# Output of a DFT surrogate for known or invented materials

amorphous Al66B34 was studied in ML-r²SCAN (remark: a learned potential made the glass), where its density equals 3.3 g/cm³.
non-crystalline In0.64Ge0.29Sn0.07Ox was studied in ML-r2SCAN+rVV10 (remark: a learned potential made the glass), where its density equals 6.2 g/cm³.
Within ML-r2SCAN+rVV10, non-crystalline Ti–B–S (52 at.% Ti, 27 at.% B and 21 at.% S) (remark: a learned potential made the glass) is found to have a density of 4.3 g/cm³.
Within ML-r2SCAN+rVV10, amorphous La55Nb45 oxide (remark: a learned potential made the glass) is found to have a density of 5.6 g/cm³.
Within ML-r2SCAN+rVV10, amorphous In29Ge25Te41Se5 (remark: a learned potential made the glass) is found to have a density of 5.8 g/cm³.
Within ML-r2SCAN+rVV10, non-crystalline Sn–Sb–Se–S (23 at.% Sn, 24 at.% Sb, 48 at.% Se and 5 at.% S) (remark: a learned potential made the glass) is found to have a density of 5.4 g/cm³.
Within ML-r2SCAN+rVV10, amorphous P78Se22 oxynitride with 52% N (remark: a learned potential made the glass) is found to have a density of 3.2 g/cm³.
Within ML-r2SCAN+rVV10, amorphous Si38Ge10S48Al4 (remark: a learned potential made the glass) is found to have a density of 2.4 g/cm³.
Within ML-r2SCAN+rVV10, amorphous Hf59La23Nb18 oxide (remark: a learned potential made the glass) is found to have a density of 7.7 g/cm³.
Within ML-r²SCAN, a-Co–Zr–Fe–B (55 at.% Co, 22 at.% Zr, 11 at.% Fe and 12 at.% B) (remark: a learned potential made the glass) is found to have a density of 7.8 g/cm³.
non-crystalline B0.59Ti0.29Si0.12Ox was studied in ML-r2SCAN+rVV10 (remark: a learned potential made the glass), where its density equals 2.5 g/cm³.
Within ML-r2SCAN+rVV10, non-crystalline TeLaOx (Te:La = 77:23) (remark: a learned potential made the glass) is found to have a density of 5.6 g/cm³.
Within ML-r2SCAN+rVV10, amorphous Ga9Hf7Te84 (remark: a learned potential made the glass) is found to have a density of 5.8 g/cm³.
non-crystalline ZrBaOx (Zr:Ba = 76:24) was studied in ML-r2SCAN+rVV10 (remark: a learned potential made the glass), where its density equals 5.3 g/cm³.
Within ML-r2SCAN+rVV10, non-crystalline Sc0.52Zr0.39Ta0.09Ox (remark: a learned potential made the glass) is found to have a density of 5.1 g/cm³.
Within ML-r2SCAN+rVV10, amorphous Si47Mo44La9 oxide (remark: a learned potential made the glass) is found to have a density of 3.8 g/cm³.
Within ML-r2SCAN+rVV10, amorphous La9Te57S34 (remark: a learned potential made the glass) is found to have a density of 5.0 g/cm³.
non-crystalline Zn0.51Si0.3P0.11Sn0.08Ox was studied in ML-r2SCAN+rVV10 (remark: a learned potential made the glass), where its density equals 4.1 g/cm³.
non-crystalline Hf0.32Ge0.27Si0.24Mg0.17Ox was studied in ML-r2SCAN+rVV10 (remark: a learned potential made the glass), where its density equals 5.3 g/cm³.
non-crystalline AlZrLaOx (Al:Zr:La = 81:14:5) was studied in ML-r2SCAN+rVV10 (remark: a learned potential made the glass), where its density equals 3.8 g/cm³.
Within ML-r2SCAN+rVV10, non-crystalline Zn0.62Si0.25Bi0.13Ox (remark: a learned potential made the glass) is found to have a density of 5.3 g/cm³.
Within ML-r2SCAN+rVV10, non-crystalline Hf-doped ZrO2 (2 cation % Hf) (remark: a learned potential made the glass) is found to have a density of 5.6 g/cm³.
Within ML-r2SCAN+rVV10, amorphous As12Si8Te68S12 (remark: a learned potential made the glass) is found to have a density of 5.0 g/cm³.
amorphous Bi40Ga30Pb30 oxide was studied in ML-r2SCAN+rVV10 (remark: a learned potential made the glass), where its density equals 7.6 g/cm³.